# Output of a DFT surrogate for real and hypothetical materials (not first-principles results)

At the ML-r2SCAN+U level, CaCoHf2O6 (space group R-3) (300 K) shows a frequency below which heat is carried (50%) of 55 cm-1.

At the ML-r2SCAN level, In2SiO3 (space group Cc) (at 300 K) shows a frequency below which heat is carried (50%) of 34 cm-1.

At the ML-r2SCAN+U level, TiCu3Ni4F18 (space group P21) (at 300 K) shows a frequency below which heat is carried (50%) of 55 cm-1.

At the ML-r2SCAN level, Cu5Li4NbSe4Te3 (space group R3m) (300 K) shows a frequency below which heat is carried (50%) of 32 cm-1.

At the ML-r2SCAN+rVV10 level, LaCrS3 (space group P21/m) (at 300 K) shows a frequency below which heat is carried (50%) of 57 cm-1.

According to ML-r2SCAN, Ti7Cd15BNO29 (space group P-1) (at 300 K) has a frequency below which heat is carried (50%) of 41 cm-1.

At the ML-r2SCAN level, Na2PtO3 (sodium platinum oxide) (space group C2/m) (300 K) shows a frequency below which heat is carried (50%) of 76 cm-1.

According to ML-r2SCAN+U, CoAlCl6 (cobalt aluminum chloride) (space group P-31c) (300 K) has a frequency below which heat is carried (50%) of 55 cm-1.

At the ML-r2SCAN+rVV10 level, ordered Mg0.2Zn0.8Te (space group I-4) (300 K) shows a frequency below which heat is carried (50%) of 29 cm-1.

At the ML-r2SCAN+rVV10 level, Sr2BeSb2 (strontium beryllium antimonide) (space group P2_12_12) (300 K) shows a frequency below which heat is carried (50%) of 46 cm-1.

According to ML-r2SCAN+rVV10, K2Re3S6 (potassium rhenium sulfide) (space group C2/c) (300 K) has a frequency below which heat is carried (50%) of 35 cm-1.

At the ML-r2SCAN level, tricalcium diphosphide (space group I2_12_12_1) (300 K) shows a frequency below which heat is carried (50%) of 56 cm-1.

According to ML-r2SCAN, Dy2O2Te (space group P-3m1) (at 300 K) has a frequency below which heat is carried (50%) of 71 cm-1.

According to ML-r2SCAN, AgScTe2 (silver scandium telluride) (space group P-42_1m) (300 K) has a frequency below which heat is carried (50%) of 27 cm-1.

At the ML-r2SCAN+rVV10 level, La3MnInS7 (space group P63) (at 300 K) shows a frequency below which heat is carried (50%) of 32 cm-1.

According to ML-r2SCAN, Ge3InO6 (space group P-1) (300 K) has a frequency below which heat is carried (50%) of 52 cm-1.

According to ML-r2SCAN, Y3AlVS7 (yttrium aluminum vanadium sulfide) (space group P6_3) (300 K) has a frequency below which heat is carried (50%) of 45 cm-1.

At the ML-r2SCAN+U level, K2NiU3O11 (space group R-3c) (at 300 K) shows a frequency below which heat is carried (50%) of 49 cm-1.

At the ML-r2SCAN level, Cs2RuO3 (cesium ruthenium oxide) (space group P2_1/c) (300 K) shows a frequency below which heat is carried (50%) of 29 cm-1.

At the ML-r2SCAN+U level, Cs2MnU3O11 (cesium manganese uranium oxide) (space group R-3c) (300 K) shows a frequency below which heat is carried (50%) of 47 cm-1.

At the ML-r2SCAN level, Ba3Mg3Ta4O16 (space group R-3m) (at 300 K) shows a frequency below which heat is carried (50%) of 58 cm-1.

At the ML-r2SCAN+U level, CaFe3O13V3 (space group P2_1/m) (300 K) shows a frequency below which heat is carried (50%) of 60 cm-1.

At the ML-r2SCAN level, Eu2WO6 (europium tungsten oxide) (space group P321) (300 K) shows a frequency below which heat is carried (50%) of 42 cm-1.

According to ML-r2SCAN, Ba3Al4O9 (barium aluminum oxide) (space group R-3) (300 K) has a frequency below which heat is carried (50%) of 41 cm-1.

At the ML-r2SCAN+rVV10 level, K2BaThS4 (space group Cm) (at 300 K) shows a frequency below which heat is carried (50%) of 39 cm-1.

At the ML-r2SCAN level, ordered Zn0.75Hg0.25Ga2GeP4 (space group I-42m) (300 K) shows a frequency below which heat is carried (50%) of 48 cm-1.

According to ML-r2SCAN, Ag3AlBeO8Ti2 (space group P2_12_12) (300 K) has a frequency below which heat is carried (50%) of 64 cm-1.

At the ML-r2SCAN level, Sr3LaWN5 (strontium lanthanum tungsten nitride) (space group Pna2_1) (300 K) shows a frequency below which heat is carried (50%) of 43 cm-1.

At the ML-r2SCAN level, Au6GeWSe8 (space group F-43m) (at 300 K) shows a frequency below which heat is carried (50%) of 17 cm-1.

According to ML-r2SCAN, La4O3P4Se9 (space group P1) (300 K) has a frequency below which heat is carried (50%) of 28 cm-1.

At the ML-r2SCAN level, Y2SeS2 (space group P21/c) (at 300 K) shows a frequency below which heat is carried (50%) of 50 cm-1.

At the ML-r2SCAN level, Ba3Ca4O7 (barium calcium oxide) (space group Immm) (300 K) shows a frequency below which heat is carried (50%) of 64 cm-1.